Learned estimates of DFT results for possibly hypothetical materials.

* Ca₃HfSi₂Te₉ [#14]: ML-DFT-r2SCAN elastic tensor component C66 13.3 GPa
* Co₃Sn₅Sb [#10]: ML-DFT-r2SCAN elastic tensor component C66 54.3 GPa
* SrAg4Ge2 [Cmmm]: ML-DFT-r2SCAN elastic tensor component C66 33.1 GPa
* La₁₆Ag₃Sn₂Au [#12]: ML-DFT-r2SCAN elastic tensor component C66 18.9 GPa
* PtTiGa₂Si₂ [#99]: ML-DFT-r2SCAN elastic tensor component C66 89.6 GPa
* Sr₂Cu₄GaAl₃ [#7]: ML-DFT-r2SCAN elastic tensor component C66 25.6 GPa
* PtIr₄Cu₂ [#12]: ML-DFT-r2SCAN elastic tensor component C66 156.3 GPa
* Ag₂InAlSe₄ [#82]: ML-r2SCAN+rVV10 and r2SCAN elastic tensor component C66 21.7 GPa
* LaCuTe₂AsBrF₆ [#9]: ML-r2SCAN+rVV10 elastic tensor component C66 12.7 GPa
* PtCu3Au2 [Cmmm]: ML-DFT-r2SCAN elastic tensor component C66 62.4 GPa
* LiW₄O₁₂ [#1]: ML-r2SCAN+U elastic tensor component C66 70.1 GPa
* CrV₂Ir₉ [#123]: ML-DFT-r2SCAN elastic tensor component C66 241.0 GPa
* Sr₉Y₄Al₂Si₉ [#12]: ML-DFT-r2SCAN elastic tensor component C66 31.9 GPa
* BaAl₂F₈ [#15]: ML-DFT-r2SCAN elastic tensor component C66 34.5 GPa
* TaMn₄Mo₃ [#47]: ML-DFT-r2SCAN elastic tensor component C66 92.2 GPa
* CaNiTiIr₂ [#119]: ML-DFT-r2SCAN elastic tensor component C66 71.4 GPa